Rough figures, taken from calculations and perturbed at random

crystal  space group  system  method  remark  result
zinc-blende SiGe  No. 216  B replacing Ge next to B replacing Ge, ordered alloy  approximate HSE06 hybrid DFT  -  binding energy E_b (neutral pair from neutral constituents, positive if bound) -0.41 eV
monoclinic Ga2O3  -  Zn replacing Ga next to Sn replacing Ga  approximate HSE06 hybrid DFT  -  binding energy E_b (E_F at midgap, positive if bound) 0.84 eV
monoclinic HfO2  No. 14  Si replacing Hf next to S replacing O  approximate HSE06 hybrid DFT  the host may rearrange around S_O–Si_Hf(+8); S_O–Si_Hf(+8) may not be converged; S_O(+8) may not be converged; a level of S_O–Si_Hf may be missing  binding energy E_b (S_O⁺⁸ + Si_Hf⁰ → (S_O-Si_Hf)⁺⁸, positive if bound) 3.17 eV
Ga1 In1 O4 Zn1  No. 10  H in an interstitial position next to Hf replacing In, ordered alloy  approximate HSE06 hybrid DFT  -  binding energy E_b (Hf_In⁺¹ + H_i⁺¹ → (Hf_In-H_i)⁺², positive if bound) -0.17 eV
HfZrO4  Pc  La on Zr's site next to Ti on Hf's site, an ordered alloy  approximate HSE06 hybrid DFT  -  binding energy E_b (E_F at the CBM, positive if bound) -0.18 eV
bixbyite In2O3  No. 206  Zr replacing In next to Ge replacing In  approximate HSE06 hybrid DFT  -  binding energy E_b (Ge_In⁺¹ + Zr_In⁺¹ → (Ge_In-Zr_In)⁺², positive if bound) -0.56 eV
4H-SiC  P63mc  Ti on Si's site next to a vacancy of Si  approximate HSE06 hybrid DFT  Ti_Si–v_Si(-4) may not be converged; Ti_Si–v_Si can rearrange into a lower defect; v_Si(-4) may not be converged; v_Si can rearrange into a lower defect  binding energy E_b (E_F at the CBM, positive if bound) 0.5 eV
c-Si  -  Ga on a lattice site next to C on a lattice site  approximate HSE06 hybrid DFT  -  binding energy E_b (C_Si⁰ + Ga_Si⁻¹ → (C_Si-Ga_Si)⁻¹, positive if bound) 0.37 eV
tetragonal GeO2  -  N replacing O next to Ga replacing Ge  approximate HSE06 hybrid DFT  Ga_Ge–N_O(+3) has rearranged away from the named sites; the host may rearrange around N_O(+4)  binding energy E_b (Ga_Ge⁻¹ + N_O⁺⁴ → (Ga_Ge-N_O)⁺³, positive if bound) 3.03 eV
B4 ZnO  -  Cl replacing O next to Ag replacing Zn  approximate HSE06 hybrid DFT  -  binding energy E_b (E_F at midgap, positive if bound) 1.12 eV
cubic diamond (C)  -  Be on a lattice site next to Be on a lattice site  approximate HSE06 hybrid DFT  -  binding energy E_b (E_F at midgap, positive if bound) 1.41 eV
CuAu-I ordered InGaAs2  P-4m2  Si on Ga's site next to interstitial H, an ordered alloy  approximate HSE06 hybrid DFT  -  binding energy E_b (Si_Ga⁺¹ + H_i⁺¹ + 2 e⁻ → (Si_Ga-H_i)⁰, positive if bound) 0.3 eV